Estimates for ideal, clean interfaces

| crystal | functional | remark | work of separation [J/m²] |
|---|---|---|---|
| Zr(10-10) deposited on Sr2NI(0001) | estimated r2SCAN+rVV10 | this method failed a lab check: work of separation | 0.69 |
| Cu15Si4(110) deposited on Mo2GaC(10-12) | estimated r2SCAN+rVV10 | - | 3.37 |
| P63/mmc Zn(0001) on I-42d AgAlTe2(110) | estimated r2SCAN+rVV10 | this method failed a lab check: work of separation | 0.55 |
| orthorhombic perovskite BaTiO3(100) deposited on MgAl2O4(100) | estimated r2SCAN+rVV10 | - | 2.22 |